BaSrCrTaO6 [F-43m, no. 216] by ML-r2SCAN+rVV10 → hole mass 3.10 m_e
Na2TiF5 [P21/c] by ML-hybrid DFT (HSE06) → estimated band gap 3.41 eV
amorphous Si0.89Ca0.11O1.26N0.42 by ML-r2SCAN+rVV10 (remark: a learned potential made the glass) → Young's modulus 100 GPa
SnGe3Os4Se4 [P3m1, no. 156] by ML-r2SCAN+rVV10 → estimated band gap 0.06 eV
Ta3BC2 [I41/amd, no. 141] by ML-DFT (PBEsol) → resistivity at 300 K 19.6 μΩ cm
R-3m LaCuO2(01-12) on Fm-3m GeTe(110) by ML-r2SCAN+rVV10 with HSE06 band edges → valence offset (film less substrate) -1.94 eV
HfOSe [R3, no. 146] by ML-r2SCAN+rVV10 → electron effective mass 1.19 m_e
Mg2In2S5 [P-3m1, no. 164] by ML-r2SCAN+rVV10 → mean lattice thermal conductivity with one isotope of each element at 300 K by the Boltzmann equation in r2SCAN 6.1 W/(m K)